# Properties predicted by machine learning for possibly hypothetical materials (not simulated directly)

amorphous Ta62Co38 oxynitride with 37% N was studied in ML-r2SCAN with HSE06's shift (remark: a learned potential made the glass; this method failed a lab check), where its predicted Tauc gap equals 3.3 eV.
Within ML-r2SCAN with HSE06's shift, amorphous Ti78Al13Si9 oxide (remark: a learned potential made the glass; this method failed a lab check) is found to have a predicted Tauc gap of 4.1 eV.
amorphous Ge54Sn33Ni13 oxide was studied in ML-r2SCAN with HSE06's shift (remark: a learned potential made the glass; this method failed a lab check), where its predicted Tauc gap equals 3.2 eV.
amorphous Si48La29Al18B5 oxynitride with 20% N was studied in ML-r2SCAN with HSE06's shift (remark: a learned potential made the glass; this method failed a lab check), where its predicted Tauc gap equals 5.1 eV.
amorphous Cu57Si21Al22 oxide was studied in ML-r2SCAN with HSE06's shift (remark: a learned potential made the glass; this method failed a lab check), where its predicted Tauc gap equals 3.9 eV.
Within ML-r2SCAN with HSE06's shift, amorphous Si75Nb20Hf5 oxide (remark: a learned potential made the glass; this method failed a lab check) is found to have a predicted Tauc gap of 4.9 eV.
a-Si0.78Zr0.22O0.633N0.911 was studied in ML-r2SCAN with HSE06's shift (remark: a learned potential made the glass; this method failed a lab check), where its predicted Tauc gap equals 3.7 eV.
Within ML-r2SCAN with HSE06's shift, a-(Ta2O5)0.389(La2O3)0.198(TeO2)0.254(SiO2)0.159 (remark: a learned potential made the glass; this method failed a lab check) is found to have a predicted Tauc gap of 4.5 eV.
Within ML-r2SCAN with HSE06's shift, a-Ge19As19P20Te42 (at.%) (remark: a learned potential made the glass; this method failed a lab check) is found to have a predicted Tauc gap of 0.5 eV.
Within ML-r2SCAN with HSE06's shift, a-Si0.83B0.17O0.173N1.161 (remark: a learned potential made the glass; this method failed a lab check) is found to have a predicted Tauc gap of 4.5 eV.
a-(GeO2)0.753(ZrO2)0.172(Ta2O5)0.054(Bi2O3)0.022 was studied in ML-r2SCAN with HSE06's shift (remark: a learned potential made the glass; this method failed a lab check), where its predicted Tauc gap equals 5.0 eV.
Within ML-r2SCAN with HSE06's shift, a-(La2O3)0.419(B2O3)0.291(SiO2)0.291 (remark: a learned potential made the glass; this method failed a lab check) is found to have a predicted Tauc gap of 6.1 eV.
amorphous S20Si66Te14 was studied in ML-r2SCAN with HSE06's shift (remark: a learned potential made the glass; this method failed a lab check), where its predicted Tauc gap equals 1.3 eV.
amorphous Si78Zr12Co10 oxide was studied in ML-r2SCAN with HSE06's shift (remark: a learned potential made the glass; this method failed a lab check), where its predicted Tauc gap equals 5.5 eV.
amorphous Ta65Si24Zr11 oxide was studied in ML-r2SCAN with HSE06's shift (remark: a learned potential made the glass; this method failed a lab check), where its predicted Tauc gap equals 4.9 eV.
Within ML-r2SCAN with HSE06's shift, a-(Bi2O3)0.312(Na2O)0.25(HfO2)0.344(BaO)0.094 (remark: a learned potential made the glass; this method failed a lab check) is found to have a predicted Tauc gap of 3.4 eV.
a-Sr34Sn28Te23S15 (at.%) was studied in ML-r2SCAN with HSE06's shift (remark: a learned potential made the glass; this method failed a lab check), where its predicted Tauc gap equals 1.3 eV.
a-(ZrO2)0.773(P2O5)0.172(Na2O)0.055 was studied in ML-r2SCAN with HSE06's shift (remark: a learned potential made the glass; this method failed a lab check), where its predicted Tauc gap equals 5.4 eV.
a-Si0.86Al0.14O0.646N0.856 was studied in ML-r2SCAN with HSE06's shift (remark: a learned potential made the glass; this method failed a lab check), where its predicted Tauc gap equals 5.1 eV.
Within ML-r2SCAN with HSE06's shift, a-(PbO)0.77(SiO2)0.18(TiO2)0.05 (remark: a learned potential made the glass; this method failed a lab check) is found to have a predicted Tauc gap of 3.1 eV.
Within ML-r2SCAN with HSE06's shift, a-Mg13Hf10Te52Se25 (at.%) (remark: a learned potential made the glass; this method failed a lab check) is found to have a predicted Tauc gap of 1.0 eV.
Within ML-r2SCAN with HSE06's shift, a-(HfO2)0.907(B2O3)0.049(Al2O3)0.044 (remark: a learned potential made the glass; this method failed a lab check) is found to have a predicted Tauc gap of 5.5 eV.
a-In24Te35S41 (at.%) was studied in ML-r2SCAN with HSE06's shift (remark: a learned potential made the glass; this method failed a lab check), where its predicted Tauc gap equals 0.9 eV.
Within ML-r2SCAN with HSE06's shift, a-Mg0.69Nb0.31O0.925N0.36 (remark: a learned potential made the glass; this method failed a lab check) is found to have a predicted Tauc gap of 3.6 eV.